Estimates, from a fitted model

Table. ML-estimated a lattice parameter [angstroms].
LiO9Ru2Sr3 (space group P63/mmc) is 5.339
Mn0.4O0.6Br2 (space group P-3m1) is 7.08
Bi2La6Ni (space group P-62m) is 9.19
YNi0.1Co3.9Si (space group P6/mmm) is 5.181
Ag2GaTm (space group Fm-3m) is 6.71
Si4Ta3W12 (space group I-43d) is 7.32
PtSmTl (space group P-62m) is 7.59
Ni0.76Zn0.24Fe2O4 (space group Fd-3m) is 8.61
H6O12Sc2Te3 (space group R3c) is 8.89
Cu5Pt (space group I4/mcm) is 5.169
Mo4PPt2 (space group Fd-3m) is 9.69
Rb1.44Mn1.89Ti6.11O16 (space group I4/m) is 9.36
BaNd2MnSe5 (space group I4/mcm) is 8.69
HoCoGa5 (space group P4/mmm) is 4.179
SrPt2B2 (space group I4/mmm) is 4.692
Br14Cr6Pb (space group Pn-3) is 9.95
Zr2GaMn3 (space group P63/mmc) is 5.492
AgCu4Y (space group F-43m) is 6.96
Dy2IrO2 (space group I4/mmm) is 4.595
CaFe2 (space group Fd-3m) is 7.16
P2Ru4Sc (space group P42/mnm) is 8.00
Li2CoGe3S8 (space group Fd-3m) is 9.41
CGa2Ni2Sc (space group I4/mmm) is 3.738
Si0.84Hf0.16 (space group Im-3m) is 6.77
La2O2(PdN2) (space group P-3m1) is 4.066
Pd3S5 (space group P63/mcm) is 6.024
ReMg2.55H7Ru0.45 (space group P63/mmc) is 5.818
CeIr10Si2 (space group P4/nmm) is 8.66
Al2ClH25Sr10 (space group Fd-3m) is 8.95
Cd3MgNb2O9 (space group P-3m1) is 5.099
Si0.3Ce2.7InN0.92 (space group Pm-3m) is 5.232
Ag2CdO2 (space group P43212) is 6.079